Estimates for ideal, clean interfaces

At the ML-predicted r2SCAN+rVV10 level, SrSnO3(001) covered by Sb(0001) (remark: this method failed a lab check: a work of adhesion's change between two substrates) shows an ideal work of separation (W_sep) of 0.62 J/m^2.

According to ML-predicted r2SCAN+rVV10, brookite-structured TiO2(110) covered by La(001) (remark: this method failed a lab check: a work of adhesion's change between two substrates) has an ideal work of separation (W_sep) of 2.22 J/m^2.

At the ML-predicted r2SCAN+rVV10 level, Im-3m Ra(110) on I-42d CuAlS2(101) (remark: this method failed a lab check: work of separation) shows a separation work of 1.05 J/m^2.

At the ML-predicted r2SCAN+rVV10 level, the cubic Sc2O3(100)/cubic PbSe(100) interface shows a separation work of 1.11 J/m^2.

At the ML-predicted r2SCAN+rVV10 level, the orthorhombic TiSi(110)/cubic YZn(100) interface shows a separation work of 2.81 J/m^2.

According to ML-predicted r2SCAN+rVV10, the β-PbF2(111)/cubic CuCl(100) interface has a separation work of 0.48 J/m^2.

At the ML-predicted r2SCAN+rVV10 level, the orthorhombic PtGe(001)/cubic ZnS(100) interface (remark: this method failed a lab check: work of separation) shows a separation work of 0.94 J/m^2.

At the ML-predicted r2SCAN+rVV10 level, the grossite CaAl4O7(100)/monoclinic SrGa4O7(100) interface shows a separation work of 2.32 J/m^2.